Machine-learning estimates, not calculations

Formula & Symmetry & System & Theory & Remark & Result \\
\hline
zinc-blende GaAs & F-43m & Cd on Ga's site next to Ti on Ga's site & ML-estimated HSE & - & E_bind for EF at the CBM (positive = bound) 0.07 eV \\
beta-Ga2O3 & C2/m & Ti_Ga-Ni_i complex & ML-HSE & shallow levels aren't counted & (2+/3+) thermodynamic transition level above the valence band edge 2.09 eV \\
alpha-Al2O3 & R-3c & Ga_Al-K_Al complex & ML-predicted HSE & - & E_bind for EF at midgap (positive = bound) 0.11 eV \\
C & Fd-3m & Al_C-Sc_C complex & surrogate HSE & - & E_bind for Al_C[0] + Sc_C[0] -> (Al_C–Sc_C)[0] (positive = bound) 3.78 eV \\
3C-SiC & F-43m & Fe_i-K_i complex & surrogate HSE & - & E_bind for Fe_i[+] + K_i[+] -> (Fe_i–K_i)[2+] (positive = bound) -0.2 eV \\
anatase TiO2 & I41/amd & diffusion of the Y_Ti-V_Ti complex, q=-5 & surrogate r²SCAN & - & migration barrier 2.23 eV \\
ZrHfO4 & Pc & W_Zr-Co_i complex, compositionally ordered alloy & surrogate HSE & - & E_bind for W_Zr[−] + Co_i[−] -> (W_Zr–Co_i)[2−] (positive = bound) 0.86 eV \\
GaN & - & Ba_Ga-Mn_Ga complex & ML-estimated HSE & shallow levels aren't counted & (−/0) thermodynamic transition level below the conduction band edge 1.78 eV \\